Output of a DFT surrogate for real and hypothetical materials (not simulated directly)

ML-r2SCAN with HSE06 band edges run on ZrCu5/H-terminated diamond(110) stack (remark: this method failed a lab check) finished: electron barrier = 4.81 eV
ML-DFT-HSE06 run on monoclinic Y2LaFeS6 (10-1) surface (P2_1/c), from the bulk band edges finished: ionization potential = 6.03 eV
ML-HSE06 + spin-orbit coupling run on InAlSb (In content 18.75%)/In0.75Al0.25As0.5625Sb0.4375 heterostructure grown on InP(001) (remark: this method failed a lab check) finished: hole barrier from the first layer into the second = 0.12 eV
ML-DFT-r2SCAN run on orthorhombic BaY2S4 (Pnma), Ba_Y–Y_Ba double antisite, charge: 0 finished: energy to exchange two nearby atoms = 2.21 eV
ML-r2SCAN+rVV10 run on interface between scandium trialuminide (111) and indium tantalate (010) (remark: this method failed a lab check) finished: work of separation = 1.82 J/m²
ML-r2SCAN+rVV10 run on C8H4Br6 (P21/c) finished: mean lattice thermal conductivity with one isotope of each element at 300 K by the Boltzmann equation in r2SCAN = 1.08 W/(m K)
ML-r2SCAN with HSE06 band edges run on tetragonal ZnIn2SnP4 (I-42m), Li_i defect, defect formation energy minimized over growth conditions (remark: further charges may be stable) finished: formation energy with Fermi level in mid gap = 0.36 eV
ML-DFT-r2SCAN run on ScCo/Cd2SeTe(001) stack finished: interface energy = -0.27 J/m²